Properties predicted by machine learning (not simulated directly).

With ML-r²SCAN+rVV10, we obtain for Al₃Te₄ in bilayer form (remark: this method failed a lab check) an energy per unit area required to separate the layers of 0.241 J/m^2. With ML-r²SCAN+rVV10, we obtain for WCu₂Se₄ in bilayer form (remark: this method failed a lab check) an energy per unit area required to separate the layers of 0.311 J/m^2. With ML-r²SCAN+rVV10, we obtain for NaW₂O₂I₆ in bilayer form (remark: this method failed a lab check) an energy per unit area required to separate the layers of 0.253 J/m^2. Calculations on bilayer Na2SO3 with ML-r²SCAN+rVV10 (remark: this method failed a lab check) yield an energy per unit area required to separate the layers of 0.314 J/m^2. Calculations on bilayer Zn2Br(OH)3 with ML-r²SCAN+rVV10 (remark: this method failed a lab check) yield an energy per unit area required to separate the layers of 0.427 J/m^2. With ML-r²SCAN+rVV10, we obtain for CrSbTe₄ in bilayer form (remark: this method failed a lab check) an energy per unit area required to separate the layers of 0.364 J/m^2. Calculations on FeBr₃ in bilayer form with ML-r²SCAN+rVV10 (remark: this method failed a lab check) yield an energy per unit area required to separate the layers of 0.202 J/m^2. Calculations on bilayer RhSe with ML-r²SCAN+rVV10 (remark: this method failed a lab check) yield an energy per unit area required to separate the layers of 0.541 J/m^2. Calculations on BaHBr in bilayer form with ML-r²SCAN+rVV10 (remark: this method failed a lab check) yield an energy per unit area required to separate the layers of 0.323 J/m^2. Calculations on Mg₃Ge₂O₅(OH)₄ in bilayer form with ML-r²SCAN+rVV10 (remark: this method failed a lab check) yield an energy per unit area required to separate the layers of 0.348 J/m^2. With ML-r²SCAN+rVV10, we obtain for Ta₃RhSe₈ in bilayer form (remark: this method failed a lab check) an energy per unit area required to separate the layers of 0.342 J/m^2. Calculations on Bi₂Te₃ in bilayer form with ML-r²SCAN+rVV10 (remark: this method failed a lab check) yield an energy per unit area required to separate the layers of 0.301 J/m^2. With ML-r²SCAN+rVV10, we obtain for bilayer TaFe2Te3 (remark: this method failed a lab check) an energy per unit area required to separate the layers of 0.340 J/m^2. With ML-r²SCAN+rVV10, we obtain for Ti₂SbTe₂ in bilayer form (remark: this method failed a lab check) an energy per unit area required to separate the layers of 0.382 J/m^2. With ML-r²SCAN+rVV10, we obtain for bilayer VRhTe4 (remark: this method failed a lab check) an energy per unit area required to separate the layers of 0.417 J/m^2. With ML-r²SCAN+rVV10, we obtain for CrPSe₄ in bilayer form (remark: this method failed a lab check) an energy per unit area required to separate the layers of 0.266 J/m^2. Calculations on SnBi₂Se₄ in bilayer form with ML-r²SCAN+rVV10 (remark: this method failed a lab check) yield an energy per unit area required to separate the layers of 0.297 J/m^2. With ML-r²SCAN+rVV10, we obtain for 2L-HfNBr (SG 59) (remark: this method failed a lab check) an energy per unit area required to separate the layers of 0.254 J/m^2. With ML-r²SCAN+rVV10, we obtain for LiGaP₂Se₆ in bilayer form (remark: this method failed a lab check) an energy per unit area required to separate the layers of 0.250 J/m^2. Calculations on Nb₂CuS₄ in bilayer form with ML-r²SCAN+rVV10 (remark: this method failed a lab check) yield an energy per unit area required to separate the layers of 0.404 J/m^2. With ML-r²SCAN+rVV10, we obtain for bilayer Bi4Te3Se3 (remark: this method failed a lab check) an energy per unit area required to separate the layers of 0.292 J/m^2. With ML-r²SCAN+rVV10, we obtain for bilayer Li2SeO3 (remark: this method failed a lab check) an energy per unit area required to separate the layers of 0.254 J/m^2. With ML-r²SCAN+rVV10, we obtain for bilayer MoCu2S4 (remark: this method failed a lab check) an energy per unit area required to separate the layers of 0.282 J/m^2. Calculations on bilayer SbAlTe5 with ML-r²SCAN+rVV10 (remark: this method failed a lab check) yield an energy per unit area required to separate the layers of 0.305 J/m^2.